Approximate values: calculated results with some random noise added.

Density functional theory with approximate dielectric-dependent hybrid + spin-orbit coupling puts the conduction band offset (β-In0.25Ga1.75O3 relative to β-Al1.25Ga0.75O3) for the β-Ga0.75Al1.25O3/β-Ga1.75In0.25O3 heterojunction, strained to β-Ga2O3 (010) at about -1.14 eV.
The table lists the approximate HSE06 + spin-orbit coupling conduction band offset (InAs0.3125P0.6875 relative to In0.75Ga0.25P) for In0.75Ga0.25P/InAs0.3125P0.6875 on In0.9375Ga0.0625P(001) as -0.20 eV.
For a system consisting of the Ga0.3125Al0.6875Sb/InAs heterojunction, strained to InAs (001), the approximate HSE06 + spin-orbit coupling conduction band offset (InAs relative to Al0.6875Ga0.3125Sb) is -1.45 eV.
With exchange and correlation described by approximate HSE06 + spin-orbit coupling, the conduction band offset (In0.75Ga0.25As0.8125P0.1875 relative to InP) for the InP/In0.75Ga0.25As0.8125P0.1875 heterojunction, strained to InP (001) is about -0.19 eV.
We report the approximate HSE06 + spin-orbit coupling conduction band offset (In0.0625Al0.9375P relative to Al0.125Ga0.875P) for the Ga0.875Al0.125P/Al0.9375In0.0625P heterojunction, strained to Al0.125Ga0.875P (110) as about -0.60 eV.
With approximate HSE06 + spin-orbit coupling, the conduction band offset (CdTe relative to CdS0.125Te0.875) for the CdTe0.875S0.125/CdTe heterojunction, strained to CdTe (001) is 0.33 eV.
Applied to the GaSb0.8125As0.1875/InP heterojunction, strained to GaAs0.1875Sb0.8125 (001), approximate HSE06 + spin-orbit coupling gives the conduction band offset (InP relative to GaAs0.1875Sb0.8125) as about -0.25 eV.
For a system consisting of the In0.375Al0.3125Ga0.3125As/Ga0.0625Al0.9375As heterojunction, strained to GaP0.5625Sb0.4375 (001), the approximate HSE06 + spin-orbit coupling conduction band offset (Al0.9375Ga0.0625As relative to In0.375Al0.3125Ga0.3125As) is about 0.3 eV.
The approximate HSE06 + spin-orbit coupling number for the conduction band offset (ZnS0.0625Te0.9375 relative to CdS0.3125Se0.6875) of the CdSe0.6875S0.3125/ZnTe0.9375S0.0625 heterojunction, strained to ZnS0.0625Te0.9375 (001) is 1.15 eV.
The predicted conduction band offset (In0.4375Al0.5625As0.875P0.125 relative to In0.375Al0.5625Ga0.0625As) for the In0.375Al0.5625Ga0.0625As/In0.4375Al0.5625As0.875P0.125 heterojunction, strained to InP (110), using approximate HSE06 + spin-orbit coupling, is about 0.27 eV.
Approximate HSE06 + spin-orbit coupling predicts the conduction band offset (Hg0.375Cd0.625S relative to ZnSe0.5Te0.5) for the ZnTe0.5Se0.5/Cd0.625Hg0.375S heterojunction, strained to InP (110) to be about -1.1 eV.
